These calculated values have been blurred a little, so none is exact.

Our approximate r²SCAN estimate of the unrelaxed work of separation for the a-Al2O3–crystalline TiAlN2 interface, interfacial oxygen 2 nm⁻² (remark: a learned potential made the glass) is 3.84 J/m².
The unrelaxed work of separation for the a-HfO2–crystalline HfTiC2 interface, interfacial oxygen 7 nm⁻² (remark: a learned potential made the glass), according to approximate r²SCAN, is 2.84 J/m².
Approximate r²SCAN predicts the unrelaxed work of separation for the a-Al2O3–crystalline CuRu interface, interfacial oxygen 7 nm⁻² (remark: a learned potential made the glass) to be 1.99 J/m².
Our approximate r²SCAN estimate of the unrelaxed work of separation for the a-Al2O3–crystalline Al3W interface, interfacial oxygen 2 nm⁻² (remark: a learned potential made the glass) is 1.97 J/m².
